Estimated by a model fitted to DFT

With ML-estimated HSE, we obtain for Hf_Ga–Fe_Ga in GaN an E_bind (Fermi level at the valence band maximum, > 0 is attractive) of 0.09 eV. Calculations on K_i–Ti_Ga in monoclinic Ga2O3 with ML-predicted HSE yield an E_bind ((Ti_Ga–K_i)²⁺ formed from Ti_Ga⁺ + K_i⁺, > 0 is attractive) of -0.32 eV. With estimated HSE, we obtain for V_Zn–Sn_Zn in InGaZnO4 [P2/m, #10] (ordered alloy phase) an E_bind (Fermi level in the middle of the gap, > 0 is attractive) of 1.76 eV. Calculations on a defect pair of the vanadium interstitial and substitutional Be in Si with ML-predicted HSE yield an E_bind ((Be_Si–vanadium_i)⁰ formed from Be_Si²⁻ + vanadium_i²⁺, > 0 is attractive) of 2.03 eV. Calculations on Cl_i–Si_W in 2H-WSe2 with surrogate HSE yield an E_bind (Fermi level in the middle of the gap, > 0 is attractive) of 1.55 eV. Calculations on V_O–P_O in rutile (TiO2) with ML-estimated HSE yield an E_bind ((P_O–V_O)⁸⁺ formed from P_O⁶⁺ + V_O²⁺, > 0 is attractive) of 0.03 eV. With ML-estimated HSE, we obtain for S_O–N_O in α-quartz GeO2 [P3_121, #152] an E_bind (neutral defects, > 0 is attractive) of 0.39 eV. With ML-HSE, we obtain for Y_Al–Na_Al in alpha-Al2O3 [R-3c, #167] an E_bind (neutral defects, > 0 is attractive) of 0.53 eV. With surrogate HSE, we obtain for N on F's site next to Y on Ca's site in CaF2 [Fm-3m] an E_bind ((N_F–Y_Ca)⁰ formed from N_F⁻ + Y_Ca⁺, > 0 is attractive) of 1 eV. With ML-HSE, we obtain for F_i–Ge_Al in rhombohedral perovskite LaAlO3 an E_bind ((Ge_Al–F_i)⁰ formed from Ge_Al⁺ + F_i⁻, > 0 is attractive) of 0.27 eV. With ML-HSE, we obtain for F on As's site next to La on In's site in CuAu-I ordered InGaAs2 [P-4m2] (an ordered alloy) an E_bind (Fermi level in the middle of the gap, > 0 is attractive) of 0.74 eV. Calculations on a defect pair of the vanadium interstitial and a vacancy on the O sublattice in low quartz (SiO2) with surrogate HSE yield an E_bind ((V_O–vanadium_i)⁺ formed from V_O⁰ + vanadium_i⁺, > 0 is attractive) of 0.91 eV. Calculations on Si on N's site next to interstitial Cl in wurtzite AlN [P63mc] with ML-HSE yield an E_bind ((Si_N–Cl_i)²⁻ formed from Si_N⁻ + Cl_i⁻, > 0 is attractive) of 0.11 eV. With surrogate HSE, we obtain for interstitial N next to interstitial vanadium (V, which isn't a vacancy) in h-BN [P63/mmc] an E_bind (neutral defects, > 0 is attractive) of 5.97 eV. Calculations on Ca_Zr–As_O in m-ZrO2 with surrogate HSE yield an E_bind (Fermi level at the conduction band minimum, > 0 is attractive) of -0.34 eV. With ML-HSE, we obtain for Li_i–Se_O in cubic Y2O3 an E_bind ((Se_O–Li_i)⁵⁺ formed from Se_O⁴⁺ + Li_i⁺, > 0 is attractive) of -0.73 eV.